Machine-learning estimates, not calculations

With ML-r2SCAN+rVV10, we obtain for the tantalum (110)–spinel-structured zinc gallate (001) interface (remark: this method failed a lab check: a work of adhesion's change between two substrates) an interfacial work of separation of 2.06 J/m^2.
Calculations on Fm-3m LaTe(100) on Im-3m K(100) with ML-r2SCAN+rVV10 yield an interfacial work of separation of 0.31 J/m^2.